ML estimates for materials that may not exist.

Compound  Functional  Result
tetragonal SnO<sub>2</sub> (100) on top of hexagonal ZnS (0001)B [4H polytype], lattice match 2  ML-r²SCAN+rVV10 with HSE06 band edges  valence band offset ΔE<sub>v</sub> (positive if lower in ZnS) -1.9 eV
P3121 BaZnO2(10-10) on I4/mmm SnF4(001)  ML-r²SCAN+rVV10 with HSE06 band edges  valence band offset ΔE<sub>v</sub> (positive if lower in SnF<sub>4</sub>) 4.2 eV